Estimated by a model fitted to DFT

Compound, Space group, System, Functional, Migration barrier [eV]
rhombohedral TaLiO3, -, "diffusion of interstitial indium, q = +3", estimated r2SCAN meta-GGA, 2.49
Ga2O3, C2/m, "Al migration by the interstitial mechanism, β-phase, charge +1", ML-r2SCAN meta-GGA, 1.19
3C-SiC, -, "diffusion of the Ru_Si-V_Si complex, q = -1", ML-HSE06 hybrid DFT, 4.04
rhombohedral AlLaO3, -, "diffusion of interstitial platinum, q = 0", surrogate r2SCAN meta-GGA, 1.47
BN, F-43m, "Au migration by the interstitial mechanism, zinc-blende, charge +1", surrogate r2SCAN meta-GGA, 1.68
GaN, -, "diffusion of interstitial silver, q = +1", ML-r2SCAN meta-GGA, 0.79
fluorite-type CaF2, -, "diffusion of interstitial tantalum, q = +5", estimated r2SCAN meta-GGA, 3.21
Al2O3, C2/m, "P migration by the vacancy mechanism, θ-phase, on O's site, paired with a vacancy of O, charge +1", ML-estimated r2SCAN meta-GGA, 2.78
ZnO, -, "diffusion of the Mn_Zn-V_Zn complex, q = +3", ML-estimated r2SCAN meta-GGA, 1.97
YF3, Pnma, "Cu migration by the interstitial mechanism, orthorhombic, charge +1", ML-estimated r2SCAN meta-GGA, 1.07
Si, -, "diffusion of interstitial gallium, q = -1", surrogate r2SCAN meta-GGA, 0.88
HfSiO4, I41/amd, "Ta migration by the interstitial mechanism, zircon-type, charge +4", ML-predicted HSE06 hybrid DFT, 1.46
ZrO2, P21/c, "Zn migration by the vacancy mechanism, monoclinic, on Zr's site, paired with a vacancy of Zr, charge -6", ML-estimated r2SCAN meta-GGA, 2.13
CdTe, -, "diffusion of the N_Te-V_Te complex, q = +1", estimated r2SCAN meta-GGA, 1.53
BeO, P63mc, "vanadium migration by the interstitial mechanism, wurtzite, charge +3", ML-predicted HSE06 hybrid DFT, 2.03
bixbyite In2O3, -, "diffusion of the C_O-V_O complex, q = 0", ML-estimated HSE06 hybrid DFT, 1.98